Machine-learning estimates, not calculations

| formula | space group | case | theory | remark | result |
|---|---|---|---|---|---|
| BN | F-43m | Nb on B's site next to Nb on B's site | ML-predicted DFT-HSE06 | shallow levels aren't counted | (+4/+3) charge transition level above the VBM 1.53 eV |
| alpha-quartz GeO2 | P3121 | Be on Ge's site next to C on O's site | ML-estimated DFT-HSE06 | shallow levels aren't counted | (+3/+2) charge transition level above the VBM 1.46 eV |
| elemental silicon-I | - | substitutional N dopant next to an interstitial K atom (N_Si–Kᵢ) | ML-estimated DFT-HSE06 | shallow levels aren't counted | (+1/0) charge transition level above the VBM 0.14 eV |
| alpha-Al2O3 | R-3c | F on O's site next to Te on O's site | estimated DFT-HSE06 | shallow levels aren't counted | (+2/+1) charge transition level above the VBM 1.68 eV |
| alpha-germanium | - | interstitial Mn atom next to an interstitial Ni atom (Mnᵢ–Niᵢ) | ML-predicted DFT-HSE06 | shallow levels aren't counted | (+1/0) charge transition level above the VBM 0.57 eV |
| cubic scandium(III) oxide | Ia3̄ | Li dopant on a Sc site next to an interstitial Co atom (Li_Sc–Coᵢ) | estimated DFT-HSE06 | shallow levels aren't counted | (+2/+1) charge transition level above the VBM 0.52 eV |
| w-aluminium nitride | - | Nb dopant on an Al site next to a W dopant on an Al site (Nb_Al–W_Al) | ML-predicted DFT-HSE06 | shallow levels aren't counted | (+2/+1) charge transition level above the VBM 3.14 eV |
| 2H-WS2 | P63/mmc | Sb on W's site next to interstitial W | ML-DFT-HSE06 | shallow levels aren't counted | (+1/0) charge transition level above the VBM 1.28 eV |
| hexagonal lanthanum(III) oxide | - | Ga dopant on a La site next to a Zr dopant on a La site (Ga_La–Zr_La) | ML-estimated DFT-HSE06 | shallow levels aren't counted | (+1/-1) charge transition level above the VBM 4.29 eV |
| wurtzite GaN | P63mc | Sn on Ga's site next to interstitial C | ML-predicted DFT-HSE06 | shallow levels aren't counted | (+1/0) charge transition level above the VBM 2.33 eV |
| o-hafnium dioxide | Pca2₁ | Y dopant on a Hf site next to a Hf monovacancy (Y_Hf–V_Hf) | surrogate DFT-HSE06 | shallow levels aren't counted | (-1/-2) charge transition level above the VBM 1.89 eV |
| 2H-molybdenum(IV) sulfide | - | Hf dopant on a Mo site next to an interstitial Li atom (Hf_Mo–Liᵢ) | surrogate DFT-HSE06 | shallow levels aren't counted | (0/-1) charge transition level above the VBM 0.17 eV |
| alpha-quartz SiO2 | P3221 | vacancy of O next to interstitial N | ML-estimated DFT-HSE06 | shallow levels aren't counted | (0/-1) charge transition level above the VBM 5.5 eV |
| wurtzite zinc(II) oxide | P6₃mc | Si dopant on a Zn site next to an interstitial Cr atom (Si_Zn–Crᵢ) | ML-estimated DFT-HSE06 | shallow levels aren't counted | (+3/+2) charge transition level above the VBM 1.31 eV |
| zinc-blende gallium(III) arsenide | - | Zn dopant on a Ga site next to an interstitial Cl atom (Zn_Ga–Clᵢ) | ML-predicted DFT-HSE06 | shallow levels aren't counted | (-1/-2) charge transition level above the VBM 1.09 eV |
| cubic boron monoarsenide | - | Sn dopant on a B site next to an interstitial Co atom (Sn_B–Coᵢ) | ML-DFT-HSE06 | shallow levels aren't counted | (+2/+1) charge transition level above the VBM 1.02 eV |